Approximate values from a learned model (not calculations)

Within ML-r2SCAN+rVV10, NiSn24Ge7Te32 (R3m) is found to have a saturation magnetic polarisation J_s of 0.004 T.